Surrogate-model predictions for materials that may not exist.

We ran ML-r2SCANh, of the electrons alone, at long wavelengths on AgCd3Ti3PaO12 (R3) and found that its Δn is 0.057. We ran ML-r2SCAN+rVV10 on AgBSSe (I212121, No. 24) (T = 300 K) and found that its lattice thermal conductivity at a crystallite size of 100 nm is 0.91 W m-1 K-1. When Co3V2S8 (Cmc21, No. 36) is calculated with ML-r2SCAN+U and HSE06, the max. energy harvesting FoM is 0.66 GPa. We ran ML-DFT (r2SCAN) on Mg8Si (I4/mmm, No. 139) and found that its imaginary part of the interband dielectric function at 1.25 eV is 48.8. When Ba3SrNi4F16 (Cm, No. 8) is calculated with ML-DFT (r2SCAN), the largest longitudinal piezoelectric stress constant is 0.45 C/m2. We ran ML-DFT (r2SCAN) on Pd4ZnY (P4/mmm) and found that its bulk resistivity × electron mean free path is 15.2 ×10⁻¹⁶ Ω m². We ran ML-DFT (r2SCAN) on La2Nb7ZnSi2Ge (R3m) and found that its resistivity × MFP along the best axis is 15.2 ×10⁻¹⁶ Ω m². We ran ML-DFT (r2SCAN) on CaAgIr2 (Cmcm, No. 63) and found that its electronic DOS at the Fermi energy is 0.569 per eV per atom. We ran ML-r2SCAN with HSE06's shift on a-SiO2-TeO2 (molar ratio 71:29) (remark: a learned potential made the glass; this method failed a lab check) and found that its n(633 nm) is 1.678. When the Sr2ZnN2(001)/MnF2(101) interface is calculated with ML-r2SCAN+rVV10, the interface dipole Δ is -2.39 eV. We ran ML-r2SCAN + spin-orbit coupling on LiGaS3O6Cl4 (Pnma) and found that its r2SCAN-calculated gap including spin-orbit effects is 3.24 eV. When PdSn3Ge2 (Pmc21, No. 26) is calculated with ML-DFT (r2SCAN), the formation energy E_f calculated with spin–orbit coupling (SOC) is -0.05 eV atom⁻¹.